Properties predicted by machine learning for possibly hypothetical materials.

1. rhombohedral Sb(01-15)/tetragonal Ag4SiO4(101) interface: ML-r2SCAN+rVV10 (remark: this method failed a lab check) W_sep 1.03 J/m²
2. amorphous Sc0.9Tb0.1O1.5 on monolayer WS2: ML-r2SCAN with hybrid band edges (remark: a learned potential made the glass; this method failed a lab check; 4f levels left out) electron tunneling barrier 2.53 eV
3. tetragonal WO3(001)/cubic CaO(100) interface: ML-r2SCAN+rVV10 with HSE06 band edges band offset VBM(WO3) − VBM(CaO) -1.57 eV
4. 2L-TaTe: ML-r2SCAN+rVV10 (remark: this method failed a lab check) work of separation W_sep 0.419 J/m²
5. amorphous Ga0.69Al0.19Sb0.12: ML-r2SCAN+D3 (remark: a learned potential made the glass) estimated gap without tail states 1.77 eV
6. Sr2Gd6Hf4MoSe3O24 (P21/c): ML-r2SCAN+U bulk modulus 134 GPa
7. triclinic Cr2NiBi2TeSe6 (P-1), at 300 K: ML-r²SCAN kL (no isotope scattering) 1.49 W m⁻¹ K⁻¹
8. Au2Ti3 (I4/mmm), (112) surface: ML-r²SCAN surface formation energy 1.74 J/m²